1. SrSb2O4 in C2/m: ML-r2SCAN+rVV10 and r2SCAN highest polar longitudinal optical phonon frequency 744 cm⁻¹
2. Sr6Mg4Sc5 in I4mm: ML-DFT (r2SCAN) plasmonic quality factor −ε_1/ε_2 at 633 nm 0.63
3. Bi5N2S5 in C2/m: ML-DFT (r2SCAN) modulus of elasticity in tension 43.9 GPa
4. InGaAs (93.75% In)/Al0.1875Ga0.8125As0.25P0.75 heterostructure, (001) orientation, at the in-plane lattice constant of InP: ML-HSE06 with spin–orbit coupling predicted E_g(In0.9375Ga0.0625As) 0.337 eV
5. MgIn4Ti in Pmmm: ML-DFT (r2SCAN) plasmonic quality factor −ε_1/ε_2 at 633 nm 0.32
6. Nb7Fe5 in Cmmm: ML-DFT (r2SCAN) interband contribution to ε_2 at 1 eV 52.1
7. Mo15FeB16 in C2: ML-DFT (r2SCAN) modulus of elasticity in tension 480 GPa
8. Sc(0001)/SrMoO4(001): ML-r2SCAN+rVV10 (remark: this method failed a lab check) wetting angle 43 °